Surrogate-model predictions

surrogate r2SCAN predicts that C on interstitial sites in charge state -2 in MgO (rock-salt) has a migration barrier of 2.14 eV.
surrogate r2SCAN predicts that Co(i) [0] in Ge (diamond-cubic) has an activation energy for migration of 0.18 eV.